# Values estimated by a neural network for known or invented materials (not simulated directly)

Calculations on the (20-1) surface of Ca2H3 in C2/m with an ML model of the study of adsorption in HSE06 (starting from r2SCAN's structures) yield an E$_{ad}$ of O using HSE06 of -1.18 eV. Calculations on the PbTiO$_{3}$–Ba$_{x}$Sr$_{1-x}$TiO$_{3}$ (x = 0.5) heterointerface, coherently strained to (001)-oriented K$_{0.5}$Ag$_{0.5}$TaO$_{3}$ with an ML model of a dielectric-dependent hybrid+SOC (remark: this method failed a lab check) yield a CBO (Ba$_{0.5}$Sr$_{0.5}$TiO$_{3}$ − PbTiO$_{3}$) of 0.02 eV.